Machine-learning estimates, not calculations

With surrogate HSE06, we obtain for Ti on the C sublattice adjacent to K at a site normally held by Si in 4H-SiC (space group P63mc) (remark: shallow levels aren't counted) a thermodynamic -1/-2 level above the valence band of 2.46 eV.
With estimated HSE06, we obtain for a nearest-neighbor pair of interstitial C and a Mg_Ge substitution in zinc-blende SiGe (an ordered alloy) (remark: shallow levels aren't counted) a transition level above valence band (+1/0) of 0.15 eV.
With estimated HSE06, we obtain for a complex of a K atom at an interstitial site and a Ni_i interstitial in w-AlN (remark: shallow levels aren't counted) a +3/+2 level relative to the VBM of 0.64 eV.
Calculations on the Ti_Cd-Zn_Cd pair in sphalerite-type CdTe with ML-predicted HSE06 (remark: shallow levels aren't counted) yield a +1/0 level, VBM-referenced of 0.87 eV.
Calculations on one F atom in an interstitial position directly beside a single Li atom replacing Zn in wurtzite ZnO (space group P63mc) with estimated HSE06 (remark: shallow levels aren't counted) yield a transition level for 0/-1 relative to the VBM of 0.95 eV.
With ML-HSE06, we obtain for Ca on Sc's site next to Mn on Sc's site in cubic Sc2O3 (remark: shallow levels aren't counted) a 0/-1 level relative to the VBM of 2.07 eV.
Calculations on Mg at an Y site next to a C atom at an interstitial site in bixbyite Y2O3 with surrogate HSE06 (remark: shallow levels aren't counted) yield a transition level above valence band (-2/-3) of 4.36 eV.
With ML-predicted HSE06, we obtain for a complex of Zn at a Ga site and a Cl atom at an interstitial site in β-Ga2O3 (space group C2/m) (remark: shallow levels aren't counted) a 0/-1 charge-state transition energy above the VBM of 3.28 eV.
With ML-predicted HSE06, we obtain for S on the O sublattice as a nearest neighbour of one Ni atom in an interstitial position in monoclinic ZrO2 (remark: shallow levels aren't counted) a transition level above valence band (+4/+2) of 1.58 eV.
Calculations on an extra Na atom between lattice sites and a single C vacancy on neighbouring sites in C (space group Fd-3m) with estimated HSE06 (remark: shallow levels aren't counted) yield a (0/-1) level measured from the valence band maximum of 2.44 eV.
Calculations on the S_O-Sb_In complex in crystalline InGaZnO4, with Ga and Zn ordered in rows with ML-HSE06 (remark: shallow levels aren't counted) yield a position of the +6/+4 level above the VBM of 0.18 eV.
Calculations on N in place of one O atom next to substitutional Y on the Al sublattice in theta-Al2O3 with estimated HSE06 (remark: shallow levels aren't counted) yield a thermodynamic +2/+1 level above the valence band of 0.7 eV.
Calculations on the nearest-neighbour configuration of the As_Ca substitutional defect and Si on the Ca sublattice in fluorite CaF2 with estimated HSE06 (remark: shallow levels aren't counted) yield a E(+1/-1) − E_VBM of 6.26 eV.
With surrogate HSE06, we obtain for the Se_O-V_O pair in cassiterite (SnO2) (remark: shallow levels aren't counted) a thermodynamic +4/+2 level above the valence band of 0.39 eV.
Calculations on a nearest-neighbor pair of Sc replacing a Si atom and C in place of one O atom in low quartz (SiO2) with ML-estimated HSE06 (remark: shallow levels aren't counted) yield a +1/0 charge-state transition energy above the VBM of 3.92 eV.
Calculations on the Cu_Hf substitutional defect adjacent to the Mn_i defect in monoclinic HfO2 with estimated HSE06 (remark: shallow levels aren't counted) yield a 0/-1 charge-state transition energy above the VBM of 3.08 eV.